crystal	symmetry	system	functional	predicted surface bandgap E$_{g}$ [eV]
(10$\bar{1}$) RbAuZrTe$_{3}$ surface	P2$_{1}$/m, No. 11	-	ML-r2SCAN+rVV10	0.19
Ir(C4H6N8)(N3)2	P-1	(01-1) surface	ML-r2SCAN+rVV10	0.45
(010) CdRh$_{2}$(P$_{2}$O$_{7}$)$_{2}$ surface	P$\bar{1}$, No. 2	-	ML-r²SCAN	0.82
LuOBr	R-3m	(01-15) surface	ML-r²SCAN	4.24
(010) magnesium silicon nitride surface	Pna2$_{1}$, No. 33	-	ML-r²SCAN	3.48
(010) silver dicyanamide surface	Pnma, No. 62	-	ML-r2SCAN+rVV10	3.71
(100) Sb$_{2}$TeSe$_{2}$ surface	C2/m, No. 12	-	ML-r2SCAN+rVV10	0.56
(110) BaAuSeF surface	Cmme, No. 67	-	ML-r²SCAN	1.89
(110) Sr$_{2}$CdTe$_{2}$Cl$_{2}$ surface	C2/m, No. 12	-	ML-r2SCAN+rVV10	2.21
(101) SrCaGe surface	Pnma, No. 62	-	ML-r²SCAN	0.46
(001) RaTeO$_{4}$ surface	P2$_{1}$/c, No. 14	-	ML-r²SCAN	2.91
(201) Sr$_{3}$Mg$_{2}$O$_{6}$ surface	P4$_{2}$/mbc, No. 135	-	ML-r2SCAN+U	1.25
(111) CsAg$_{3}$Te$_{2}$ surface	C2/m, No. 12	-	ML-r2SCAN+rVV10	0.69
(20$\bar{1}$) Ba$_{2}$Mn$_{2}$As$_{2}$O surface	C2/m, No. 12	-	ML-r²SCAN	0.80
K2Rb4Ti2Si2O11	P-1	(010) surface	ML-r²SCAN	3.82
(01$\bar{1}$2) RbSc$_{5}$Te$_{8}$ surface	R$\bar{3}$m, No. 166	-	ML-r²SCAN	0.57